ML estimates for materials that may not exist.

## a-Si₁₄Te₃₇Se₄₉ (at.%)
ML-r2SCAN+rVV10 results
remark: a learned potential made the glass
ΔE_form: -0.10 eV atom⁻¹

## monoclinic MgTeO₄ [C2/c, #15]
ML-hybrid DFT (HSE06) results
electronic contribution to the dielectric constant: 3.33

## Cs4RuF6 [R-3c]
ML-DFT (r2SCAN) results
static dielectric constant ε_0: 7.3

## monoclinic Mg₃Te₄PtSe₁₆ [C2/m, #12]
ML-r2SCAN+rVV10 results
modulus of rigidity (G): 16.5 GPa

## amorphous Ge23Se43Te34
ML-DFT (r2SCAN) results
remark: a learned potential made the glass
zero-frequency dielectric constant: 13.5

## a-(Al₂O₃)₀.₉₆(Ta₂O₅)₀.₀₄
ML-DFT (r2SCAN) results
remark: a learned potential made the glass
zero-frequency dielectric constant: 8.9

## L21 Co₂FeAl(110)/orthorhombic La₂TiO₅(100) interface
ML-r2SCAN+rVV10 results
remark: this method failed a lab check
ideal work of separation (W_sep): 1.37 J/m²

## orthorhombic LiSr₂CuAs₂ [Pmmn, #59], (001) face
ML-r2SCAN+rVV10 results
γ_surf: 0.81 J/m²

## monoclinic MoGaAs₂ [P2₁, #4]
ML-hybrid DFT (HSE06) results
estimated band gap: 0.00 eV

## DyMn4Si2 [P42/mnm]
ML-DFT (r2SCAN) results
B_0: 86 GPa

## cubic La₂Hf₂O₇ [Fd3̄m, #227], Zr dopant on a La site
ML-DD-RSH-CAM results
remark: further charges may be stable
(0/-) defect level above the top of the valence band: 6.15 eV

## orthorhombic AgScSnTe₂Se [Cmcm, #63]
ML-DFT (r2SCAN) results
estimated band gap: 0.66 eV

## rhombohedral GaAu₃F₁₂ [R3̄c, #167]
ML-DFT (r2SCAN) results
electron band mass: 3.3 m_e

## orthorhombic RbLuMnS₃ [Cmcm, #63], (111) face, from the bulk band edges
ML-r2SCAN+rVV10 results
valence band maximum below the vacuum level: 4.68 eV

## rhombohedral GeSb₂Te₄(0001)/rhombohedral MoS₂(0001) interface
ML-r2SCAN+rVV10 results
remark: this method failed a lab check
ideal work of separation (W_sep): 0.28 J/m²

## rhombohedral BaCeSb₂ [R3̄m, #166], temperature: 300
ML-r2SCAN+rVV10 results
lattice contribution to the thermal conductivity at 300 K (directional average, single isotope per element, r2SCAN + BTE): 7.3 W/m·K

## IrTe2 on Si(001), with segregated C
ML-r2SCAN with HSE06 band edges results
remark: this method failed a lab check
Φ_Bn: 0.58 eV

## hexagonal Pd₅Ge₃ [P6₃/mcm, #193], Ge_Pd–Pd_Ge double antisite, charge: 0
ML-DFT (r2SCAN) results
antisite pair formation energy (nearby sites): 1.63 eV

## tetragonal Ba₈As₄H₂O [I4̄, #82]
ML-G0W0 with spin-orbit coupling results
estimated band gap: 1.90 eV

## monoclinic Sb₂AsS₂(201̄)/tetragonal Bi₂OS₂(001) interface
ML-r2SCAN+rVV10 results
remark: this method failed a lab check
ideal work of separation (W_sep): 0.37 J/m²

## tetragonal Ca₂Pt₃AgGa₄ [P4̄m2, #115]
ML-DFT (r2SCAN) results
modulus of rigidity (G): 20.0 GPa

## CaCd2Ag3Cl6 [R-3m]
ML-r2SCAN+U+rVV10 results
bare plasma frequency ω_pl: 2.45 eV

## Fr4Sm6Ti6O25 [Fd-3m]
ML-r2SCAN+rVV10 results
effective mass of holes: 2.97 m_e

## tetragonal Sc₂AlIn₁₆Sn₅Au₆ [P4mm, #99]
ML-DFT (r2SCAN) results
bare plasma frequency ω_pl: 3.97 eV